Formula	Space group	Method	Static dielectric constant ε0
Co3Hg2Se5	I-4m2	ML-r²SCAN and r²SCAN+rVV10	17
LiSbO3	C2/m	ML-r²SCAN and HSE06	10
RbH2SI	P2	ML-r²SCAN and r²SCAN+rVV10	5.5
BiCd2AlO6	R3	ML-r²SCAN	15
Q-phase NaNbO3	-	ML-r²SCAN	66
Li6AcSb3	R-3m	ML-r²SCAN	22
AgB3O5	Pna21	ML-r²SCAN	7
CaMgBSe3	P21	ML-HSE	11
Ba3SrSm4CuNi3S12	Pnma	ML-r²SCAN and r²SCAN+rVV10	16
Li2Fe2SO4F5	P-1	ML-r²SCAN+U and HSE06	8
In15Sb2As3Se10S5	P21/m	ML-r²SCAN and r²SCAN+rVV10	12
Na3BeAlSi2O8	P21212	ML-r²SCAN	5.6
Ca2AlAsO6	P21/m	ML-r²SCAN+U and HSE06	19
Tl2AgAlF6	Fm-3m	ML-r²SCAN	20
CuAu2F8	P21/c	ML-r²SCAN	4.7
SrMn2Cl6	P42/mnm	ML-r²SCAN+U and HSE06	8
FrH3P2O6	P-1	ML-r²SCAN	6.0
CuZn(SO4)2	C2/m	ML-r²SCAN	9
ordered ZnTe0.5Se0.5	Cmce	ML-r²SCAN	11
Na3UF7	P63/m	ML-r²SCAN+U and HSE06	8
SrFe5OsO11	Pnma	ML-r²SCAN+U, with HSE06's ε∞	26
AlCd7Te7AsSe	P21/c	ML-r²SCAN	11
Ca3GeO4(O2)	Cmc21	ML-r²SCAN	10
ordered Sc2Sn0.125Ge1.875O7	R-3m	ML-r²SCAN and HSE06	19